# Properties predicted by machine learning for real and hypothetical materials (not calculations)

## GeIrSe (space group P21), phosphorus replacing selenium (P_Se)
ML-r2SCAN with HSE06 band edges results
remark: further charges may be stable
E(0/-) - E_VBM: 0.02 eV

## CaZnSe2 (space group Pmc21), zinc-on-selenium antisite (Zn_Se)
ML-HSE06 hybrid DFT results
remark: further charges may be stable
E(0/-) - E_VBM: 2.44 eV